These calculated values have been blurred a little, so none is exact

The Ti-on-Hf substitution paired with an interstitial F atom at nearest-neighbour distance in monoclinic HfO2 was studied in approximate HSE06 (remark: Ti_Hf–F_i can rearrange into a lower defect), where its transition level above valence band (-2/-3) equals 5.56 eV.

The nearest-neighbour configuration of N at a site normally held by O and the N-on-O substitution in anatase TiO2 was studied in approximate HSE06 (remark: N_O–N_O(+8) has rearranged away from the named sites; N_O–N_O(+8) may not be converged; N_O–N_O(+6) may not be converged; a level of N_O–N_O may be missing), where its +8/+6 level, VBM-referenced equals 0.83 eV.

Carbon replacing an oxygen atom next to a Ge_Al substitution in α-Al2O3 was studied in approximate HSE06 (remark: C_O–Ge_Al(-3) has rearranged away from the named sites), where its position of the -1/-3 level above the VBM equals 6.76 eV.

Within approximate HSE06, a Ca atom occupying a Ga site next to the Ga vacancy in β-Ga2O3 (remark: Ca_Ga–v_Ga(0) can rearrange into a lower defect; Ca_Ga–v_Ga can rearrange into a lower defect) is found to have a 0/-1 level relative to the VBM of 1.71 eV.

Within approximate HSE06, a S_Si substitution next to an extra, interstitial Ni atom in silicon (remark: S_Si–Ni_i(-1) has rearranged away from the named sites) is found to have a transition level above valence band (0/-1) of 0.15 eV.

Within approximate HSE06, Ge occupying one Si site directly beside the S_C substitutional defect in 4H-SiC is found to have a position of the +2/+1 level above the VBM of 2.55 eV.

Li substituting for Ga paired with the V_N defect at nearest-neighbour distance in wurtzite GaN was studied in approximate HSE06, where its transition level above valence band (+1/-1) equals 1.53 eV.